# A fitted model's guesses for known or invented materials

crystal & functional & remark & electron barrier [eV] \\
\hline
AlGaN$_2$(000$\bar{1}$)–CaMg$_2$ interface & ML-r2SCAN with HSE06 band edges & this method failed a lab check & 1.80 \\
AlGaN$_2$(10$\bar{1}$0)–ErSi interface & ML-r2SCAN with HSE06 band edges & this method failed a lab check; 4f levels left out & 1.74 \\
Cd$_2$SeTe(001)–PtIn$_2$ interface & ML-r2SCAN with HSE06 band edges & this method failed a lab check & 0.02 \\
diamond(100)–AuGa$_2$ interface & ML-r2SCAN with HSE06 band edges & this method failed a lab check & 4.64 \\
GaP(110)–LaPb$_3$ interface & ML-r2SCAN with HSE06 band edges & this method failed a lab check & 1.25 \\
Ti5Si3 on β-Ga2O3(100) & ML-r2SCAN with HSE06 band edges & this method failed a lab check & 0.14 \\
AlGaSb$_2$(001)–Ta$_2$Ni interface & ML-r2SCAN with HSE06 band edges & this method failed a lab check & 0.57 \\
CdTe(001)–AuCu$_3$ interface & ML-r2SCAN with HSE06 band edges & this method failed a lab check & 0.38 \\
InAlAs$_2$(001)–TaPd$_3$ interface & ML-r2SCAN with HSE06 band edges & this method failed a lab check & 0.63 \\
Ge(100)–PdIn interface & ML-r2SCAN with HSE06 band edges & this method failed a lab check & 0.63 \\
SiGe(110)–Be$_5$Au interface & ML-r2SCAN with HSE06 band edges & this method failed a lab check & 0.76 \\
Si(100)–HfH$_2$ interface, with O segregation & ML-r2SCAN with HSE06 band edges & this method failed a lab check & 0.25 \\
c-BN(110)–HfW$_2$ interface & ML-r2SCAN with HSE06 band edges & this method failed a lab check & 3.26 \\
AlN(000$\bar{1}$)–Ti$_2$Pd$_3$ interface & ML-r2SCAN with HSE06 band edges & this method failed a lab check & 2.35 \\
O-terminated diamond(110)–ZrOs interface & ML-r2SCAN with HSE06 band edges & this method failed a lab check & 3.57 \\
4H-SiC(0001)–ScAs interface & ML-r2SCAN with HSE06 band edges & this method failed a lab check & 1.52 \\
TiNi3 on ZnO(10-10) & ML-r2SCAN with HSE06 band edges & this method failed a lab check & -0.16 \\
TiAl3 on AlP(001) & ML-r2SCAN with HSE06 band edges & this method failed a lab check & 0.48 \\
Si(100)–Cr$_3$Ga interface & ML-r2SCAN with HSE06 band edges & this method failed a lab check & 0.51 \\
Ge(110)–La$_4$Rh$_3$ interface & ML-r2SCAN with HSE06 band edges & this method failed a lab check & 0.58 \\
ZnO(000$\bar{1}$)–V$_3$B$_2$ interface & ML-r2SCAN with HSE06 band edges & this method failed a lab check & 0.11 \\
Ag3Sn on GaN(10-10) & ML-r2SCAN with HSE06 band edges & this method failed a lab check & 1.16 \\
GaN(000$\bar{1}$)–SrSi interface & ML-r2SCAN with HSE06 band edges & this method failed a lab check & 1.29 \\
GaN(000$\bar{1}$)–La$_2$Ni$_3$ interface & ML-r2SCAN with HSE06 band edges & this method failed a lab check & 0.91 \\